Output of a DFT surrogate for materials that may not exist (not first-principles results).

ML-DFT-r2SCAN run on SmNbS4 (space group I41/acd) finished: effective mass of a hole (m*h) = 1.39 mₑ
ML-r2SCAN+rVV10 with HSE06 band edges run on 1L WS₂/AuIn₂(111) (remark: this method failed a lab check) finished: electron Schottky barrier = 0.56 eV
ML-DFT-r2SCAN run on Au₂Sr₃As₃ (space group Cmcm, no. 63) finished: elastic shear modulus = 30.3 GPa
ML-DFT-r2SCAN run on Pt₃Ni₁₄In₇Nd₁₄Li (space group Immm, no. 71) finished: elastic shear modulus = 29.6 GPa
ML-DFT-r2SCAN run on LiAg₃P₂Se₇ (space group C222₁, no. 20) finished: effective mass of a hole (m*h) = 1.28 mₑ
ML-DFT-r2SCAN run on SrIn₄OSe₆ (space group P6₃mc, no. 186), Sr_In + In_Sr antisite pair, charge: 0 finished: ΔE for site exchange of a nearby atom pair = 1.61 eV
ML-DFT-HSE06 run on ordered ZnTe₀.₇₅Se₀.₂₅ (space group P4̄3m, no. 215), Co-on-Zn substitution (Co_Zn) (remark: further charges may be stable) finished: charge-state transition level (0/-1) referenced to the VBM = 1.57 eV
ML-DFT-r2SCAN run on V₃BeKO₉ (space group P2₁2₁2₁, no. 19) finished: effective mass of a hole (m*h) = 13.3 mₑ
ML-DFT-r2SCAN run on Al₅InPd₃ (110) (space group C2/m, no. 12) finished: work function φ = 4.31 eV
ML-r2SCAN+rVV10 run on Al(001)–orthorhombic perovskite-structured LaInO₃(001) interface (remark: this method failed a lab check) finished: work of interfacial separation per unit area = 1.95 J/m2
ML-HSE06 + spin-orbit coupling run on In₀.₈₇₅Al₀.₁₂₅P/In₀.₄₃₇₅Al₀.₅₆₂₅As heterojunction, (001) orientation, at the in-plane lattice constant of In₀.₆₂₅Al₀.₃₇₅As (remark: this method failed a lab check) finished: Ev(In₀.₈₇₅Al₀.₁₂₅P) - Ev(In₀.₄₃₇₅Al₀.₅₆₂₅As) = -0.18 eV
ML-DFT-r2SCAN run on Ti4ReB4P (space group R3m) finished: room-temperature resistivity = 24.0 μΩ cm
ML-DFT-r2SCAN run on Ta₂TlNaO₇ (121) (space group Imma, no. 74), from the bulk band edges finished: IP = 7.08 eV
ML-r2SCAN+rVV10 run on Sn₃MnGe₄Te₈ (space group R3m, no. 160) (remark: without LO-TO splitting) finished: highest optical phonon frequency at Γ = 170 cm⁻¹
ML-DFT-HSE06 run on SnP₂O₃Cl₈ (011) (space group P1̄, no. 2), from the bulk band edges finished: IP = 8.25 eV
ML-DFT-r2SCAN run on BaHf(CO3)2 (space group R-3c) finished: low-frequency dielectric constant = 13.2
ML-HSE06 on a learned potential's paths run on InSc₃O₆ (space group R3̄, no. 148), Sc vacancy hopping, ion charge: 3, path: the easiest finished: migration barrier Em = 2.12 eV
ML-r2SCAN+rVV10 run on 1L BiOCl/CoSi₂(111) finished: unrelaxed W_sep = 0.26 J/m2
ML-DFT-r2SCAN run on IrSc₂Si₂ (space group P4/mbm, no. 127) finished: elastic shear modulus = 97 GPa
ML-DFT-r2SCAN run on Co₄LaBa (space group F4̄3m, no. 216) finished: room-temperature resistivity = 61 μΩ cm
ML-DFT-r2SCAN run on Cu₈Sc₆N₅O₈ (101̄2) (space group P3̄m1, no. 164) finished: r²SCAN adsorption energy of NH₃ = -1.26 eV
ML-DFT-r2SCAN run on Zn₅AuPt₂ (space group I4/mmm, no. 139) finished: plasma frequency = 7.34 eV
ML-DFT-r2SCAN run on amorphous Si₀.₅₉Y₀.₂₃B₀.₁₁Al₀.₀₇O₁.₇₉ (remark: a learned potential made the glass) finished: static dielectric constant ε0 = 6.89
ML-r2SCAN+rVV10 run on C15H10Br2O (space group P-1) finished: average electron effective mass = 5.6 mₑ